Rough figures, taken from calculations and perturbed at random

| Compound | Symmetry | System | Method | Remark | Result |
|---|---|---|---|---|---|
| hexagonal La2O3 | - | oxygen vacancy beside an aluminum atom occupying a lanthanum site | approximate HSE06 | - | ε(+1/0) − E_V 4.39 eV |
| HfZrO4 | Pc | F on the O sublattice directly beside the La_Hf substitutional defect, an ordered alloy | approximate HSE06 | - | 0/-1 level relative to the VBM 5.46 eV |
| zinc-blende GaAs | F-43m | indium replacing a gallium atom paired with a H_i interstitial | approximate HSE06 | - | ε(+1/-1) above the valence band maximum 1.03 eV |
| zinc-blende InP | - | O-on-P substitution paired with a single Se atom replacing P at nearest-neighbour distance | approximate HSE06 | the host may rearrange around O_P–Se_P(0) | +2/0 ionization level above the VBM 0.28 eV |
| InGaZnO4 | P2/m | tin on the gallium site paired with interstitial hydrogen, an ordered alloy | approximate HSE06 | - | E(+2/0) − E_VBM 2.83 eV |
| monoclinic ZrO2 | P21/c | Ta at a Zr site paired with interstitial O | approximate HSE06 | Ta_Zr–O_i(-2) is lower with its parts further apart | ε(-1/-2) above the valence band maximum 4.59 eV |
| wurtzite GaN | - | substitutional As on the N site with substitutional P on the N site as its nearest neighbour | approximate HSE06 | - | transition level above valence band (+1/0) 1.22 eV |
| beta-SiC | - | vacancy of C next to a vacancy of Si | approximate HSE06 | - | 0/-1 level, VBM-referenced 2.64 eV |
| monoclinic HfO2 | P21/c | O at an interstitial site next to Sn substituting for Hf | approximate HSE06 | - | transition level for 0/-2 relative to the VBM 2.45 eV |
| corundum (Al2O3) | - | nearest-neighbor pair of an O vacancy and a Hf_Al substitution | approximate HSE06 | - | transition level for -1/-2 relative to the VBM 6.85 eV |
| rhombohedral LaAlO3 | - | Al vacancy | approximate HSE06 | the host may rearrange around v_Al(+2); the host may rearrange around v_Al(+1); a lower state of v_Al(+2) may be missing | +2/+1 level, VBM-referenced 0.38 eV |
| bixbyite In2O3 | - | Ti occupying one In site directly beside Si on the In sublattice | approximate HSE06 | - | transition level above valence band (+3/+2) 0.16 eV |